Estimates, from a fitted model

Mg₀.₇₈Fe₀.₂₂O (room temperature) — ML-estimated linear thermal expansion coefficient: 11 10⁻⁶/K
SnNCl (room temperature) — ML-estimated polycrystalline bulk modulus: 38 GPa
Al₀.₈Pd₀.₂F₆ (room temperature) — ML-estimated refractive index: 1.58
InS₃ (room temperature) — ML-estimated thermal conductivity: 2.53 W/(m K)